{"compound": "PtSi on top of GaN(0001̄)", "method": "ML-r2SCAN meta-GGA", "specific interface energy γi [J/m2]": 1.1}
{"compound": "NiSb₂ on top of GaN(101̄0)", "method": "ML-r2SCAN meta-GGA", "specific interface energy γi [J/m2]": 1.7}